Estimates, from a fitted model

# ML-estimated band gap [eV]; ML-estimated Young's modulus [GPa]
Sb2O2.65Te0.35 | 2.17, 52